Read every value below as a machine-learned estimate of what the stated method would give, not as a calculation or measurement. Some random noise has been added.

The ML-estimated HSE06 prediction for the pair binding energy of an interstitial Au atom paired with a single Te atom replacing Si at nearest-neighbour distance in silicon (remark: all defects neutral) is 0.3 eV.
For the binding energy of the nearest-neighbour configuration of the Ti-on-Ge substitution and H at a site normally held by Ge in Ge (Fd-3m) (remark: all defects neutral), ML-estimated HSE06 yields 1.7 eV.
Checked the ML-estimated HSE06 neutral complex binding energy for the Sb-on-N substitution next to an empty N lattice site in GaN (P63mc) and got about 0.9 eV.
At the ML-estimated HSE06 level, the pair binding energy for an extra Cu atom between lattice sites immediately neighbouring the P-on-Si substitution in SiGe (F-43m) (remark: all defects neutral) is 0.74 eV.
For reference, the ML-estimated r2SCAN minimum segregation energy (interface minus semiconductor interior, at the most favourable site) for a single Be atom replacing Si at the plane of contact between NbO and Si(111) (remark: an idealized interface) is -2.8 eV.
The binding energy (drop in energy from two distant neutral defects to one neutral pair) that ML-estimated HSE06 assigns to a pair of adjacent defects in Si (Fd-3m) comprising an extra vanadium atom between lattice sites and Ge occupying one Si site is 0.5 eV.
Our ML-estimated HSE06 estimate of the association energy (energy released on pairing, with all species neutral) for a defect pair in α-Al2O3 with Au occupying one Al site next to a single Zn atom replacing Al is 1.4 eV.
We report the ML-estimated HSE06 binding energy (drop in energy from two distant neutral defects to one neutral pair) for substitutional Li on the Ge site in the first coordination shell of one Bi atom in place of a host Ge atom in SiGe, ordered as zinc blende (the real alloy is random) as 2.4 eV.
As for B-ended NbB2(0001) (aluminium diboride structure) covered first with F at a coverage of 0.92 ML and then with Au(111) (remark: not checked against measurements), the relaxed film-substrate work of separation with ML-estimated r2SCAN comes out at about 0.09 J/m2.
ML-estimated HSE06 puts the binding energy (neutral pair relative to its separate neutral parts, positive if bound) for monolayer WSe2 containing one P atom in place of a host Se atom and an extra Nb atom on the monolayer as nearest neighbours at about 1.2 eV.
If you need the relaxed work of adhesion for Au(111) on TiN(001) (rock salt structure) with 1.3e15 C atoms per square centimetre between them (remark: this method has passed no lab check, and failed one on pairs that react), ML-estimated r2SCAN+rVV10 gives 0.25 J/m².
With ML-estimated r2SCAN, the best-site segregation energy for the ZrMo2/Si(001) interface with an interstitial N atom (remark: an idealized interface) is -2.8 eV.
We consider the complex formed when an interstitial Hf atom joins the Bi4V complex in Ge (Fd-3m) (remark: all defects neutral), for which the ML-estimated HSE06 stepwise interstitial binding energy is 1.0 eV.
The binding energy (neutral pair relative to its separate neutral parts, positive if bound) obtained with ML-estimated HSE06 for substitutional Mg on the Ge site immediately neighbouring a single Ag interstitial in germanium is 2.08 eV.
The ML-estimated r2SCAN+rVV10 number for the work of adhesion (energy per area to part the interface into relaxed surfaces, leaving the impurity where the energy is lower) of Ag(111) in contact with MoB(112) (α-MoB structure) across an interface containing 12.1 Al atoms per square nanometre (remark: this method has passed no lab check, and failed one on pairs that react) is 2.5 J/m2.
For the dopant segregation energy (best interface site relative to the semiconductor interior, negative if the interface is preferred) of CaSi on Si(110) with one H atom in an interstitial position at the interface (remark: an idealized interface), ML-estimated r2SCAN yields -1.4 eV.
The ML-estimated HSE06 defect-pair binding energy (all species neutral, positive for attraction) for the 1NN complex of interstitial Pd with substitutional Mn on the Ge site in SiGe (F-43m) is about 1.6 eV.
For Ag(111) on rock salt-type VN(001) with a sheet density of 2.4e14 C atoms per cm² trapped beneath the film (remark: not checked against measurements), the relaxed work of adhesion at the ML-estimated r2SCAN level of theory is 0.8 J/m2.
